Estimated by a model fitted to DFT

Compound; Symmetry; Case; Method; Remark; Double acceptor level (−/2−) above Ev [eV]
4H-carborundum; P6_3mc; Cl on the C site adjacent to Au on the Si site (Cl_C–Au_Si); surrogate HSE06; shallow levels aren't counted; 3.01